Surrogate-model predictions for real and hypothetical materials (not simulated directly)

When triclinic CrH24I2N24O6Si12 (space group P-1) is calculated with ML-DFT-HSE06, the estimated band gap is 3.05 eV.